ML estimates for real and hypothetical materials (not first-principles results):

ML-DFT-r2SCAN run on amorphous 62.1SiO2–30.3Y2O3–7.6Nb2O5 (mol%) (remark: a learned potential made the glass) finished: static dielectric constant = 11.7
ML-r²SCAN with HSE06 band edges run on BaMgTe2O7 (Ama2), N on O's site, in the growth that favours it most (remark: further charges may be stable) finished: formation energy with Fermi level in mid gap = 3.93 eV
ML-r²SCAN with HSE06 band edges run on Li2BeSiTe4 (I-4), Be vacancy, in the growth limit that most favours this defect (remark: further charges may be stable) finished: formation energy with Fermi level in mid gap = 0.79 eV
ML-r²SCAN+rVV10 run on ordered Sc0.125Al0.875N (Cm) finished: shear modulus = 110 GPa
ML-DFT-r2SCAN run on La4Mg (I4/m), (121) surface finished: surface energy = 0.74 J/m2
ML-r²SCAN on a learned potential's paths run on CdPt5P (P4/mmm), migration of the Cd vacancy, path: the easiest finished: migration barrier = 2.34 eV
ML-r²SCAN+rVV10 run on amorphous 75.6HfO2–20.7TiO2–3.6Al2O3 (mol%) (remark: a learned potential made the glass) finished: Young's modulus = 146 GPa
ML-r²SCAN+rVV10 with HSE06 band edges run on single-layer GaSe in contact with Td-MoTe2 (remark: this method failed a lab check) finished: electron barrier = 1.35 eV
ML-DFT-r2SCAN run on Gd2Y2NiW4S14 (P2_1/m), (2 1 0) facet finished: adsorption energy of HCOO by r2SCAN = -2.35 eV
ML-r²SCAN+rVV10 with HSE06 band edges run on In4S3 (P42/m), N on S's site, in the growth that favours it most (remark: further charges may be stable) finished: formation energy with Fermi level in mid gap = 2.12 eV
an ML model of a learned potential run on amorphous Al0.53Si0.3La0.17O0.931N0.479 finished: density = 3.70 g/cm³
ML-r²SCAN+rVV10 run on stack of two AgAlP2Se6 monolayers (remark: this method failed a lab check) finished: work of separation = 0.257 J/m²
ML-r²SCAN+rVV10 run on Cu3Au(111) on Ga2O3(11−20) (corundum structure) (remark: this method failed a lab check) finished: work of separation = 1.14 J/m²
ML-r²SCAN+rVV10 with HSE06 band edges run on cubic ScPt3(100)/tetragonal AlInAs2(001) [zincblende (100)] interface (remark: this method failed a lab check) finished: electron barrier = 0.69 eV
ML-r²SCAN+rVV10 with HSE06 band edges run on cubic Pd(111)/rhombohedral Ba3P2O8(0001) interface (remark: this method failed a lab check) finished: electron barrier = 4.96 eV
ML-DFT-HSE06 run on Dy2ScNbO7 (Imma) (remark: 4f levels left out) finished: predicted band gap = 4.29 eV
ML-r²SCAN+rVV10 with HSE06 band edges run on single-layer α-In2Se3 (tetrahedral In down) in contact with TiS2 (remark: this method failed a lab check) finished: electron barrier = 1.35 eV
ML-HSE06+SOC run on In0.3125Al0.6875As0.1875P0.8125/AlAsSb (56.25% Sb) heterostructure, coherently strained to (001)-oriented In0.6875Ga0.3125As (remark: this method failed a lab check) finished: hole barrier from the first layer into the second = -0.43 eV
ML-PBE0 run on Ho3FeCo2O9 (Pnma) finished: electronic permittivity = 5.22
ML-HSE06+SOC run on In0.5Al0.375Ga0.125As/In0.125Al0.1875Ga0.6875As0.125Sb0.875 on InP(001) (remark: this method failed a lab check) finished: electron barrier from the first layer into the second = 0.50 eV
ML-DFT-HSE06 run on Ca2MoO4 (Pbam), O vacancy (remark: further charges may be stable) finished: transition level above valence band (+1/0) = 1.39 eV
ML-DFT-r2SCAN run on Na2AlTaO5 (Ima2), (0 1 0) facet finished: surface energy = 1.24 J/m2
ML-r²SCAN+rVV10 run on interface between CuPd(110) and orthorhombic perovskite-type LaGaO3(120) (remark: this method failed a lab check) finished: work of separation = 1.35 J/m²
ML-r²SCAN+rVV10 run on Pb2ZrSnO6(110) (I4mm) [perovskite (100)] with an orthorhombic BiNbO4(010) overlayer (remark: this method failed a lab check) finished: work of separation = 1.30 J/m²